Machine-learning estimates, not calculations

4H-SiC [No. 186], diffusion of interstitial manganese, q=+1 | surrogate HSE06 | migration barrier: 2.95 eV
HfO2 [Pca21], B migration by the vacancy mechanism, polar orthorhombic, on Hf's site, paired with a vacancy of Hf, charge -5 | surrogate HSE06 | migration barrier: 2.41 eV